Zr3Ni2Al [Fd-3m]
functional: ML-r2SCAN
plasma energy: 1.9 eV

AgLa$_3$ [I-42m, no. 121]
functional: ML-r2SCAN
plasma energy: 1.8 eV

FeHf$_4$P$_2$Rh [Pm, no. 6]
functional: ML-r2SCAN
plasma energy: 2.5 eV

Bi$_2$Cs [Fd-3m, no. 227]
functional: ML-r2SCAN+rVV10
plasma energy: 6.4 eV

Ca$_3$Ga$_4$Sn$_4$ [Immm, no. 71]
functional: ML-r2SCAN
plasma energy: 4.3 eV

Co$_2$MnW$_3$ [P4/mmm, no. 123]
functional: ML-r2SCAN
plasma energy: 4.5 eV

FeCoRhZn [F-43m]
functional: ML-r2SCAN
plasma energy: 5.4 eV

Bi$_4$Mo$_5$ [I4/m, no. 87]
functional: ML-r2SCAN
intraband plasma energy at the r2SCAN level: 3.2 eV

La$_3$Pd$_4$Sb$_8$Sr [P-42m, no. 111]
functional: ML-r2SCAN+rVV10
plasma energy: 3.8 eV

LaN$_3$Ta$_2$ [R3m, no. 160]
functional: ML-r2SCAN
plasma energy: 3.3 eV

Y6Pd2Au [Immm]
functional: ML-r2SCAN
plasma energy: 1.6 eV

La$_2$Se$_4$Tl [Cmcm, no. 63]
functional: ML-r2SCAN+rVV10
plasma energy: 1.7 eV

La6FeS4 [Cmcm]
functional: ML-r2SCAN
plasma energy: 1.9 eV

Br$_8$Cs$_3$Fe$_2$ [C2/m, no. 12]
functional: ML-r2SCAN+U+rVV10
plasma energy: 0.4 eV

Be$_2$Ni$_4$Zn [I4mm, no. 107]
functional: ML-r2SCAN
plasma energy: 4.7 eV

RhSe$_5$Y$_6$ [Pnma, no. 62]
functional: ML-r2SCAN+rVV10
plasma energy: 1.9 eV